# Predictions of a model fitted to DFT for known or invented materials

When non-crystalline AsTeS (atomic ratio As:Te:S = 32:41:27) is calculated with ML-r2SCAN+rVV10 (remark: a learned potential made the glass), the Young's modulus is 17.8 GPa.
We ran ML-r2SCAN+rVV10 on non-crystalline IrBH (atomic ratio Ir:B:H = 69:16:15, ρ = 2.285 g/cm³) (remark: a learned potential made the glass) and found that its Young's modulus is 185 GPa.
When amorphous Ge39Bi22Si5S34 is calculated with ML-r2SCAN+rVV10 (remark: a learned potential made the glass), the Young's modulus is 37.0 GPa.
When non-crystalline Al–Y–B–Si–O (23.4 at.% Al, 12.3 at.% Y, 2 at.% B, 2 at.% Si and 60.4 at.% O) is calculated with ML-r2SCAN+rVV10 (remark: a learned potential made the glass), the Young's modulus is 121 GPa.
When non-crystalline Sn–Ge–Al–In–O (27.8 at.% Sn, 2.4 at.% Ge, 2 at.% Al, 1.7 at.% In and 66 at.% O) is calculated with ML-r2SCAN+rVV10 (remark: a learned potential made the glass), the Young's modulus is 126 GPa.
We ran ML-r2SCAN+rVV10 on non-crystalline Ga–Sn–Hf–O (17 at.% Ga, 16.6 at.% Sn, 2.5 at.% Hf and 63.8 at.% O) (remark: a learned potential made the glass) and found that its Young's modulus is 132 GPa.
When non-crystalline Ge–O–N (40.5 at.% Ge, 16.7 at.% O and 42.9 at.% N) is calculated with ML-r2SCAN+rVV10 (remark: a learned potential made the glass), the Young's modulus is 114 GPa.
When amorphous Ge49Ti35Ba16 oxide is calculated with ML-r2SCAN+rVV10 (remark: a learned potential made the glass), the Young's modulus is 67 GPa.
When non-crystalline GeTeSe (atomic ratio Ge:Te:Se = 37:39:24) is calculated with ML-r2SCAN+rVV10 (remark: a learned potential made the glass), the Young's modulus is 21.6 GPa.
When amorphous As18Ge8Se74 is calculated with ML-r2SCAN+rVV10 (remark: a learned potential made the glass), the Young's modulus is 13.3 GPa.
When non-crystalline Hf–Te–O–N (32.6 at.% Hf, 3.2 at.% Te, 49.4 at.% O and 14.8 at.% N) is calculated with ML-r2SCAN+rVV10 (remark: a learned potential made the glass), the Young's modulus is 148 GPa.
We ran ML-r2SCAN+rVV10 on amorphous Si56La22Al16N6 oxide (remark: a learned potential made the glass) and found that its Young's modulus is 75 GPa.
We ran ML-r2SCAN on a-Ni0.49Sr0.21Cu0.2Ti0.1 (remark: a learned potential made the glass; the modulus is about 15% above a fully relaxed glass's) and found that its Young's modulus is 54 GPa.
We ran ML-r2SCAN+rVV10 on non-crystalline Zr–Sn–Y–O–N (24.3 at.% Zr, 9.8 at.% Sn, 5.1 at.% Y, 30.4 at.% O and 30.4 at.% N) (remark: a learned potential made the glass) and found that its Young's modulus is 132 GPa.
When amorphous W69Ir31 is calculated with ML-r2SCAN (remark: a learned potential made the glass; the modulus is about 15% above a fully relaxed glass's), the Young's modulus is 226 GPa.
When non-crystalline Zr–Y–Hf–O (19.2 at.% Zr, 9.8 at.% Y, 5.9 at.% Hf and 65 at.% O) is calculated with ML-r2SCAN+rVV10 (remark: a learned potential made the glass), the Young's modulus is 135 GPa.
When non-crystalline SiSbTeSe (atomic ratio Si:Sb:Te:Se = 27:17:33:23) is calculated with ML-r2SCAN+rVV10 (remark: a learned potential made the glass), the Young's modulus is 18.3 GPa.
We ran ML-r2SCAN+rVV10 on non-crystalline W–Zn–O (22.7 at.% W, 4.6 at.% Zn and 72.7 at.% O) (remark: a learned potential made the glass) and found that its Young's modulus is 39.0 GPa.
When amorphous Sn69Ge16Zn10Al5 oxide is calculated with ML-r2SCAN+rVV10 (remark: a learned potential made the glass), the Young's modulus is 118 GPa.
When non-crystalline CrH (atomic ratio Cr:H = 94:6, ρ = 2.196 g/cm³) is calculated with ML-r2SCAN+rVV10 (remark: a learned potential made the glass), the Young's modulus is 138 GPa.
We ran ML-r2SCAN+rVV10 on non-crystalline Pb–Zn–O (44.5 at.% Pb, 5.5 at.% Zn and 50 at.% O) (remark: a learned potential made the glass) and found that its Young's modulus is 31.6 GPa.
We ran ML-r2SCAN+rVV10 on non-crystalline Si–P–O (21.2 at.% Si, 10.4 at.% P and 68.4 at.% O) (remark: a learned potential made the glass) and found that its Young's modulus is 60 GPa.
When non-crystalline Al–Si–La–Mg–O (14.5 at.% Al, 13 at.% Si, 6.5 at.% La, 4.2 at.% Mg and 61.8 at.% O) is calculated with ML-r2SCAN+rVV10 (remark: a learned potential made the glass), the Young's modulus is 94 GPa.
We ran ML-r2SCAN+rVV10 on non-crystalline In–W–O (38.1 at.% In, 1.2 at.% W and 60.7 at.% O) (remark: a learned potential made the glass) and found that its Young's modulus is 106 GPa.